At the ML-DFT-r2SCAN level, tetragonal Mn₆Ge₂N(101) surface (#123) shows a surface energy of 1.37 J/m2.